Learned estimates of DFT results for materials that may not exist.

- monoclinic Na3VSb2O7 (P2_1): ML-HSE06 estimated minimum direct energy gap 3.57 eV